{"formula": "BaAgLaTe₃", "sg": "P2₁/m", "case": "(001) facet", "xc": "ML-r2SCAN+rVV10", "estimated E_g,surf [eV]": 0.94}
{"formula": "BaSrSiTe₂Se₂", "sg": "P2", "xc": "ML-r2SCAN and r2SCAN+rVV10", "phonon contribution to the static permittivity": 6.9}
{"formula": "Mg14ZnSi", "sg": "I4/mmm", "xc": "ML-DFT-r2SCAN", "daylight transmittance of a 10 nm film [%]": 18.2}
{"formula": "Ca₂PdPt₃Sb₄", "sg": "P4̄m2", "xc": "ML-DFT-r2SCAN", "root mean square (RMS) electron velocity on the Fermi surface [×10⁵ m/s]": 5.90}
{"formula": "Mg₂SiP₄", "sg": "R3", "xc": "ML-DFT-r2SCAN", "gap to the next-higher conduction band [eV]": 0.30}
{"formula": "Al₅Bi₃Te₆S₆", "sg": "P1", "xc": "ML-r2SCAN shifted to the HSE06 gap + SOC", "estimated optical absorption onset relative to E_g [eV]": 0.127}
{"formula": "Sc4SnO7F2", "sg": "P-1", "case": "at 300 K", "xc": "ML-r2SCAN+rVV10", "lattice thermal conductivity (k_L) [W/mK]": 5.2}
{"formula": "ZrRh₉Ag₂", "sg": "P4/mmm", "xc": "ML-DFT-r2SCAN", "product of electrical resistivity ρ and carrier mean free path λ [×10⁻¹⁶ Ω m²]": 8.6}